Keep in mind that the ML-estimated elastic constant C12 of HoNi₂B₂P is 102 GPa.
Keep in mind that the ML-estimated elastic constant C12 of Rb₃TeF (No. 221) is 12.3 GPa.
Keep in mind that the ML-estimated elastic constant C12 of Ce₂YNi₉ is 83 GPa.
Keep in mind that the ML-estimated elastic constant C12 of BaBr2HgI2 is 10.7 GPa.